Estimated by a model fitted to DFT

| crystal | theory | remark | separation work [J/m²] |
|---|---|---|---|
| P6_3/mmc Ti3SiC2(10-12) grown on Fm-3m PbS(100) | surrogate r2SCAN+rVV10 | this method failed a lab check: work of separation | 1.01 |
| P-6m2 TaN(10-10) grown on Cmcm YGe3(010) | surrogate r2SCAN+rVV10 | - | 2.56 |
| Pnma Ni2Si(101) grown on R-3m RbTmO2(10-11) | surrogate r2SCAN+rVV10 | this method failed a lab check: work of separation | 0.72 |
| I4/mmm La2BiO2(101) grown on Fm-3m PtSn2(111) | surrogate r2SCAN+rVV10 | - | 1 |